Machine-learning estimates for possibly hypothetical materials.

Task: estimate the ML-r2SCAN+rVV10 result for non-crystalline Si0.68K0.18Sr0.14O1.59 (remark: a learned potential made the glass).
Answer: density 2.63 g/cc